Machine-learning estimates, not calculations

With ML-estimated HSE06, we obtain for Co at an interstitial site in the first coordination shell of substitutional B on the Al site in α-Al2O3 a fixed-charge binding energy (q = -2) of 2.37 eV. Calculations on an interstitial Cr atom next to substitutional O on the N site in β-Si3N4 with ML-estimated HSE06 yield a binding energy of the complex formed via O_N(+1) + Cr_i(0) → O_N–Cr_i(+1) of 0.86 eV. Calculations on the +6 state of W(i) in HfO2 (monoclinic) with surrogate HSE06 yield an activation energy for migration of 2.45 eV. With ML-predicted HSE06, we obtain for the nearest-neighbour configuration of Nb on the Al sublattice and the Hf-on-Al substitution in w-AlN (remark: shallow levels aren't counted) a distance of the +3/+2 level below the conduction band of 3.32 eV. Calculations on O on C's site next to interstitial Cl in cubic diamond (C) with ML-estimated HSE06 yield a binding energy, neutral complex from neutral partners of 4.46 eV. With ML-estimated HSE06, we obtain for W on the Hf site beside a Sc_Zr substitution in HfZrO4 [Pc] (an ordered alloy) (remark: shallow levels aren't counted) a ε(-2/-4) above the valence band maximum of 5.12 eV. Calculations on Pd atom at an interstitial site carrying total charge 0 in tetragonal ZrO2 with estimated r2SCAN yield a migration barrier of 1.26 eV. With ML-predicted HSE06, we obtain for a complex of a N atom occupying a P site and Si in place of one In atom in zinc-blende InP a binding energy (positive if they attract) (Fermi level at the conduction band's bottom) of -0.09 eV. Calculations on interstitial W atoms in the +2 charge state in ZnS (zinc-blende) with estimated HSE06 yield a diffusion barrier of 1.14 eV. With ML-predicted r2SCAN, we obtain for Sr in interstitial configuration, q = +2 in α-quartz SiO2 a rate-limiting migration barrier of 0.41 eV. Calculations on the V_La-Na_i complex in hexagonal La2O3 with ML-predicted HSE06 (remark: shallow levels aren't counted) yield a ε(0/-2) − E_V of 1.42 eV. With ML-HSE06, we obtain for a F_i interstitial beside a Ga_La substitution in rhombohedral LaAlO3 [R-3c] a binding energy (positive if they attract) (between neutral defects) of 0.7 eV. Calculations on Re on Ca moving with a neighbouring V_Ca, q = -1 in fluorite CaF2 with estimated r2SCAN yield a long-range migration barrier of 2.61 eV. With ML-estimated HSE06, we obtain for the nearest-neighbour configuration of one Cu atom in an interstitial position and the Mg_Mo substitutional defect in bulk 2H-MoS2 (remark: shallow levels aren't counted) a thermodynamic -1/-2 level above the valence band of 0.62 eV. Calculations on interstitial Zr [+2] in GaN (wurtzite) with surrogate r2SCAN yield a rate-limiting migration barrier of 1.8 eV. Calculations on C on As's site next to interstitial Ni in zinc-blende GaAs with ML-estimated HSE06 (remark: shallow levels aren't counted) yield a transition level for 0/-1 relative to the VBM of 0.53 eV. With ML-HSE06, we obtain for Cl on O's site next to interstitial H in MgO [Fm-3m] (remark: shallow levels aren't counted) a +2/0 thermodynamic level (from VBM) of 4.4 eV. With surrogate HSE06, we obtain for a complex of a P_O substitution and a Cl atom at an interstitial site in Si2N2O [Cmc21] a fixed-charge binding energy (q = +1) of 1.63 eV. Calculations on Ru atom at an interstitial site in the +2 charge state in AlAs [F-43m] (zinc-blende) with ML-predicted r2SCAN yield a hopping barrier for long-range diffusion of 1.44 eV. With estimated HSE06, we obtain for In substituting for C next to substitutional Ta on the Si site in 4H-SiC a neutral-state association energy of 2.1 eV. Calculations on Al occupying one Cd site directly beside a single Al atom replacing Cd in sphalerite-type CdTe with ML-HSE06 yield a binding energy with the Fermi level at mid-gap of -0.26 eV. Calculations on the Sr_In-Zn_In complex in bixbyite In2O3 with surrogate HSE06 yield a binding energy, neutral complex from neutral partners of 1.11 eV. Calculations on the Si_B-W_B complex in bulk hexagonal BN with ML-estimated HSE06 (remark: shallow levels aren't counted) yield a transition level above valence band (+1/0) of 3 eV. With ML-estimated HSE06, we obtain for Cd_int^+2 in rutile GeO2 a migration barrier of 0.27 eV. Calculations on the interstitial Cl atom carrying total charge +1 in bulk 2H-WS2 with ML-predicted r2SCAN yield an activation energy for migration of 0.8 eV. Calculations on interstitial N next to interstitial Na in SiGe, ordered as zinc blende (the real alloy is random) with ML-HSE06 yield a pair binding energy for a Fermi level at the valence band's top of 0.26 eV. With ML-predicted HSE06, we obtain for La on the Zn site paired with Sc substituting for Zn in zinc-blende ZnTe an energy gain upon La_Zn(+1) + Sc_Zn(-1) → La_Zn–Sc_Zn(0) of 0.42 eV. Calculations on W_Ti–V_Ti pair in TiC (rock-salt) with estimated r2SCAN yield a migration barrier of 5.5 eV. Calculations on a nearest-neighbor pair of interstitial Fe and Si replacing an As atom in cubic BAs [F-43m] with ML-HSE06 yield a charge-neutral pair binding energy of 1.79 eV. Calculations on Hf(Nb) diffusing via V(Nb) in Nb [Im-3m] (bcc) with ML-estimated r2SCAN yield a migration enthalpy of 1.04 eV. Calculations on an In_Si substitution beside Ag substituting for Si in silicon with estimated HSE06 (remark: shallow levels aren't counted) yield a ε(0/-1) measured down from the conduction band edge of 0.47 eV. Calculations on the Y_In-Mn_i pair in CuAu-I ordered InGaAs2 [P-4m2] (an ordered alloy) with ML-HSE06 yield a binding energy when E_F lies at mid-gap of 0.21 eV.